Learned estimates of DFT results for possibly hypothetical materials.

Within ML-r2SCAN+rVV10 shifted to the HSE06 gap, CoAl2Se4 in No. 111 is found to have an absorption threshold for vertical transitions at α = 1 μm⁻¹ of 2.89 eV.

Within ML-r2SCAN+U+rVV10 shifted to the HSE06 gap, Rb3VInFe6Pd3Br27 in C2/c is found to have an absorption threshold for vertical transitions at α = 1 μm⁻¹ of 1.82 eV.